# Approximate values from a learned model (not first-principles results)

[an ML model of a dielectric-dependent hybrid + SOC] junction between BiLu0.5Al0.5O3 and CaHfO3, coherently strained to (001)-oriented KTa0.5Nb0.5O3 (remark: this method failed a lab check): conduction band offset E_c(second layer) − E_c(first layer) = 2.39 eV
[an ML model of a dielectric-dependent hybrid + SOC] junction between Na0.5K0.5NbO3 and CaZrO3, coherently strained to (001)-oriented NaNbO3 (remark: this method failed a lab check): conduction band offset E_c(second layer) − E_c(first layer) = 2.80 eV
[an ML model of a dielectric-dependent hybrid + SOC] junction between β-AlGa0.5In0.5O3 and β-AlGa0.75In0.25O3, coherently strained to (−201)-oriented β-Ga2O3 (remark: this method failed a lab check): conduction band offset E_c(second layer) − E_c(first layer) = 0.33 eV
[an ML model of a dielectric-dependent hybrid + SOC] junction between LaIn0.75Sc0.25O3 and Pb0.5Sr0.5ZrO3, coherently strained to (001)-oriented BaSnO3 (remark: this method failed a lab check): conduction band offset E_c(second layer) − E_c(first layer) = -0.38 eV
[an ML model of a dielectric-dependent hybrid + SOC] junction between β-Ga0.75Al1.25O3 and β-Ga2O3, coherently strained to (−201)-oriented β-Ga2O3 (remark: this method failed a lab check): conduction band offset E_c(second layer) − E_c(first layer) = -1.04 eV
[an ML model of a dielectric-dependent hybrid + SOC] junction between β-Ga1.25Al0.75O3 and β-AlGaO3, coherently strained to (010)-oriented β-Al0.5In0.25Ga1.25O3 (remark: this method failed a lab check): conduction band offset E_c(second layer) − E_c(first layer) = 0.31 eV
[an ML model of a dielectric-dependent hybrid + SOC] junction between LaY0.5Al0.5O3 and PbTiO3, coherently strained to (001)-oriented La0.5Bi0.5ScO3 (remark: this method failed a lab check): conduction band offset E_c(second layer) − E_c(first layer) = -3.18 eV
[an ML model of a dielectric-dependent hybrid + SOC] junction between β-Al0.75In0.5Ga0.75O3 and β-Ga1.5In0.5O3, coherently strained to (001)-oriented β-In0.25Ga1.75O3 (remark: this method failed a lab check): conduction band offset E_c(second layer) − E_c(first layer) = -0.36 eV
[an ML model of a dielectric-dependent hybrid + SOC] junction between CaTi0.75Hf0.25O3 and Ag0.5K0.5NbO3, coherently strained to (001)-oriented K0.5Ag0.5NbO3 (remark: this method failed a lab check): conduction band offset E_c(second layer) − E_c(first layer) = -0.82 eV
[an ML model of a dielectric-dependent hybrid + SOC] junction between Ag0.5K0.5NbO3 and Bi0.5La0.5ScO3, coherently strained to (001)-oriented KTa0.5Sb0.5O3 (remark: this method failed a lab check): conduction band offset E_c(second layer) − E_c(first layer) = 1.59 eV
[an ML model of a dielectric-dependent hybrid + SOC] junction between β-AlGaO3 and β-Al2O3, coherently strained to (010)-oriented β-Al0.25Ga1.75O3 (remark: this method failed a lab check): conduction band offset E_c(second layer) − E_c(first layer) = 0.97 eV
[an ML model of a dielectric-dependent hybrid + SOC] junction between KNbO3 and LaSc0.5Al0.5O3, coherently strained to (001)-oriented Sr0.5Pb0.5HfO3 (remark: this method failed a lab check): conduction band offset E_c(second layer) − E_c(first layer) = 3.10 eV
[an ML model of a dielectric-dependent hybrid + SOC] junction between β-Al1.25In0.25Ga0.5O3 and β-AlGa0.5In0.5O3, coherently strained to (−201)-oriented β-In0.25Ga1.75O3 (remark: this method failed a lab check): conduction band offset E_c(second layer) − E_c(first layer) = -0.36 eV
[an ML model of a dielectric-dependent hybrid + SOC] junction between Ba0.5Ca0.5Hf0.25Sn0.75O3 and SrGe0.75Ti0.25O3, coherently strained to (001)-oriented CaZr0.5Sn0.5O3 (remark: this method failed a lab check): conduction band offset E_c(second layer) − E_c(first layer) = -0.56 eV
[an ML model of a dielectric-dependent hybrid + SOC] junction between PbTiO3 and LaAlO3, coherently strained to (001)-oriented CaTiO3 (remark: this method failed a lab check): conduction band offset E_c(second layer) − E_c(first layer) = 2.02 eV
[an ML model of a dielectric-dependent hybrid + SOC] β-Al0.25In0.25Ga1.5O3/β-AlIn0.25Ga0.75O3 on β-Al1.5In0.25Ga0.25O3(001) (remark: this method failed a lab check): conduction band offset E_c(second layer) − E_c(first layer) = 0.55 eV
[an ML model of a dielectric-dependent hybrid + SOC] β-AlGaO3/β-Al0.75Ga1.25O3 on β-Al0.75In0.25GaO3(010) (remark: this method failed a lab check): conduction band offset E_c(second layer) − E_c(first layer) = -0.31 eV
[an ML model of a dielectric-dependent hybrid + SOC] β-In0.25Ga1.75O3/β-AlIn0.25Ga0.75O3 on β-Ga2O3(010) (remark: this method failed a lab check): conduction band offset E_c(second layer) − E_c(first layer) = 0.86 eV
[an ML model of a dielectric-dependent hybrid + SOC] Y0.5Bi0.5Al0.5Lu0.5O3/Ba0.5Pb0.5TiO3 on PbSnO3(001) (remark: this method failed a lab check): conduction band offset E_c(second layer) − E_c(first layer) = -1.58 eV
[an ML model of a dielectric-dependent hybrid + SOC] AgNbO3/KNbO3 on PrScO3(001) (remark: this method failed a lab check): conduction band offset E_c(second layer) − E_c(first layer) = 0.01 eV
[an ML model of a dielectric-dependent hybrid + SOC] junction between Ba0.5Pb0.5Hf0.25Sn0.75O3 and CaSnO3, coherently strained to (001)-oriented Sr0.5Ca0.5Hf0.25Sn0.75O3 (remark: this method failed a lab check): conduction band offset E_c(second layer) − E_c(first layer) = -0.28 eV
[an ML model of a dielectric-dependent hybrid + SOC] junction between LaSc0.5Al0.5O3 and AgTaO3, coherently strained to (001)-oriented NaTa0.25Sb0.75O3 (remark: this method failed a lab check): conduction band offset E_c(second layer) − E_c(first layer) = -2.51 eV
[an ML model of a dielectric-dependent hybrid + SOC] junction between SrSn0.25Zr0.75O3 and Ba0.5Pb0.5Zr0.5Sn0.5O3, coherently strained to (001)-oriented PbSnO3 (remark: this method failed a lab check): conduction band offset E_c(second layer) − E_c(first layer) = -1.00 eV
[an ML model of a dielectric-dependent hybrid + SOC] junction between β-Ga1.25Al0.75O3 and β-Al0.5In0.25Ga1.25O3, coherently strained to (−201)-oriented β-Ga2O3 (remark: this method failed a lab check): conduction band offset E_c(second layer) − E_c(first layer) = -0.30 eV
[an ML model of a dielectric-dependent hybrid + SOC] junction between β-Ga1.5In0.5O3 and β-In0.5Al0.5GaO3, coherently strained to (−201)-oriented β-Al0.25Ga1.75O3 (remark: this method failed a lab check): conduction band offset E_c(second layer) − E_c(first layer) = 0.27 eV
[an ML model of a dielectric-dependent hybrid + SOC] junction between SrSn0.5Hf0.5O3 and SrTi0.75Hf0.25O3, coherently strained to (001)-oriented CaHfO3 (remark: this method failed a lab check): conduction band offset E_c(second layer) − E_c(first layer) = -2.49 eV
[an ML model of a dielectric-dependent hybrid + SOC] junction between LaScO3 and LaIn0.5Sc0.5O3, coherently strained to (001)-oriented Sr0.5Pb0.5ZrO3 (remark: this method failed a lab check): conduction band offset E_c(second layer) − E_c(first layer) = 0.26 eV
[an ML model of a dielectric-dependent hybrid + SOC] junction between YIn0.25Sc0.75O3 and LaY0.25Sc0.75O3, coherently strained to (001)-oriented KTaO3 (remark: this method failed a lab check): conduction band offset E_c(second layer) − E_c(first layer) = -0.16 eV
[an ML model of a dielectric-dependent hybrid + SOC] junction between β-AlGa0.5In0.5O3 and β-Al0.5In0.25Ga1.25O3, coherently strained to (−201)-oriented β-Ga2O3 (remark: this method failed a lab check): conduction band offset E_c(second layer) − E_c(first layer) = -0.03 eV
[an ML model of a dielectric-dependent hybrid + SOC] β-Al0.5In0.5GaO3/β-In0.25Ga1.75O3 on β-Ga2O3(−201) (remark: this method failed a lab check): conduction band offset E_c(second layer) − E_c(first layer) = -0.14 eV
[an ML model of a dielectric-dependent hybrid + SOC] junction between YInO3 and Ca0.5Sr0.5SnO3, coherently strained to (001)-oriented BaSnO3 (remark: this method failed a lab check): conduction band offset E_c(second layer) − E_c(first layer) = -1.17 eV
[an ML model of a dielectric-dependent hybrid + SOC] β-AlGaO3/β-AlIn0.25Ga0.75O3 on β-Ga2O3(−201) (remark: this method failed a lab check): conduction band offset E_c(second layer) − E_c(first layer) = -0.18 eV